{"compound": "Ba2SrSc2O6", "space_group": "I4/mmm", "system": "(103) surface, from the bulk band edges", "method": "ML-HSE06", "IP [eV]": 4.05}